Estimates, from a fitted model

The ML-estimated formation enthalpy of Sn₃Pd₂ (room temperature) is -0.49 eV/atom.